Rough figures, taken from calculations and perturbed at random

approximate HSE06 gives Be on B's site next to a vacancy of B in BN (F-43m) (remark: Be_B–v_B can rearrange into a lower defect) a transition level above valence band (-1/-2) of 2.12 eV.

approximate HSE06 predicts that tantalum replacing a hafnium atom paired with zirconium in place of one hafnium atom in monoclinic HfO2 (P21/c) has a +1/0 ionization level above the VBM of 4.32 eV.